Q: What does ML-r²SCAN+U shifted to the HSE06 gap give for KPbMnCl5 (C2/c)?
A: The static electronic birefringence is 0.035.

Task: estimate the ML-DFT-r2SCAN result for Rh3InGa2 (P4/mmm).
Answer: crystallographic density Dx 10.7 g cm⁻³

Q: What does ML-r²SCAN+rVV10 give for Ga₂GeTe (I-42d) (at 300 K)?
A: The frequency below which phonons contribute 90% of κL is 98 cm⁻¹.

Task: estimate the ML-DFT-r2SCAN result for NpNi4Pt (F-43m).
Answer: elastic constant C12 132 GPa